Machine-learning estimates, not calculations

Compound; Space group; System; Theory; Result
diamond cubic silicon; #227; defect pair of a monovacancy and a vanadium substitutional; surrogate HSE06; binding energy for vanadium_Si (q = 0) + v_Si (q = -1) → (vanadium_Si-v_Si) (q = -1) (isolated defects minus complex) 2.15 eV
monoclinic ZrO2; -; Sc-on-Zr substitution adjacent to O at an interstitial site; estimated HSE06; binding energy when E_F lies at mid-gap -0.07 eV
α-quartz SiO2; -; extra, interstitial O atom beside P substituting for O; ML-estimated HSE06; binding energy of the -1 complex 3.65 eV
HfO2; Pca21; N substituting for O paired with Sc on the Hf site; ML-HSE06; binding energy (positive if they attract) (N_O(-1) + Sc_Hf(-1) → N_O–Sc_Hf(-2)) -0.37 eV
sphalerite-type CdTe; -; interstitial H and the Ti_Cd substitutional defect on neighbouring sites; ML-HSE06; binding energy with the Fermi level at mid-gap 0.33 eV
wurtzite AlN; -; tin in place of one aluminum atom next to titanium replacing an aluminum atom; ML-estimated HSE06; fixed-charge binding energy (q = 0) 0.66 eV
diamond-cubic Ge; Fd-3m; nearest-neighbor pair of interstitial Cr and Sb at a Ge site; ML-predicted HSE06; binding energy (positive if they attract) (Fermi level at the valence band's top) -0.3 eV
zinc-blende GaP; -; nearest-neighbour configuration of the C-on-Ga substitution and a single Cr interstitial; estimated HSE06; binding energy of the complex formed via C_Ga(-1) + Cr_i(0) → C_Ga–Cr_i(-1) 1.52 eV
α-CaF2; -; Re on the Ca sublattice in the first coordination shell of a single Br atom replacing F; ML-HSE06; reaction energy gain for Br_F(0) + Re_Ca(+2) → Br_F–Re_Ca(+2) 0.96 eV
zinc-blende InP; -; one Ga atom in place of a host P atom with substitutional N on the P site as its nearest neighbour; ML-predicted HSE06; equilibrium binding energy at the conduction band's bottom 0.19 eV
zinc-blende GaAs; -; Si on the Ga sublattice paired with substitutional La on the Ga site at nearest-neighbour distance; estimated HSE06; binding energy for La_Ga(0) + Si_Ga(+1) → La_Ga–Si_Ga(+1) 0.13 eV
InGaZnO4; P2/m; N on the O sublattice with one Mn atom in an interstitial position as its nearest neighbour, an ordered alloy; surrogate HSE06; neutral-state association energy 1.53 eV
wurtzite GaN; -; Lu_Ga-H_i pair; ML-HSE06; binding energy evaluated at the conduction band's bottom 0.58 eV
zinc-blende BAs; -; nearest-neighbor pair of P in place of one As atom and Mo replacing a B atom; ML-predicted HSE06; E_B (neutral) 0.52 eV
α-Al2O3; -; Ti on Al's site next to interstitial Cu; ML-HSE06; defect-pair binding energy for Ti_Al(-1) + Cu_i(+1) → Ti_Al–Cu_i(0) 1.32 eV
cuprite (Cu2O); -; La replacing a Cu atom next to a Li atom occupying a Cu site; estimated HSE06; energy released by the reaction La_Cu(0) + Li_Cu(0) → La_Cu–Li_Cu(0) 0.23 eV
SiGe, ordered as zinc blende (the real alloy is random); -; Pd_Si-V_Ge pair; estimated HSE06; reaction energy gain for Pd_Si(0) + v_Ge(0) → Pd_Si–v_Ge(0) 2.08 eV
HfZrO4; Pc; complex of Ge on the Zr site and a missing Hf atom, an ordered alloy; surrogate HSE06; binding energy in the neutral charge state 0.6 eV
zircon-type HfSiO4; -; hafnium self-interstitial adjacent to an interstitial vanadium atom; ML-predicted HSE06; Eb (energy cost of separating the pair) for (Hf_i–vanadium_i)⁺ formed from Hf_i⁺ + vanadium_i⁰ 2.61 eV
zinc-blende ZnSe; -; Si on Zn's site next to interstitial F; surrogate HSE06; binding energy of the complex formed via Si_Zn(0) + F_i(-1) → Si_Zn–F_i(-1) 0.42 eV
bulk 2H-MoS2; -; O_S-O_i complex; ML-HSE06; complex binding energy for total charge 0 0.44 eV
rutile SnO2; -; 1NN complex of a single La atom replacing Sn with Ag on the Sn sublattice; ML-HSE06; E_B (neutral) 1.21 eV
bixbyite In2O3; -; Be-on-In substitution next to a single Zr atom replacing In; ML-predicted HSE06; binding energy for E_F pinned at mid-gap 0.52 eV
bixbyite Y2O3; -; nearest-neighbour pair of the I_O substitutional defect and a vacancy left by a missing O atom; ML-predicted HSE06; binding energy (positive if they attract) (I_O(+1) + v_O(+1) → I_O–v_O(+2)) 0.46 eV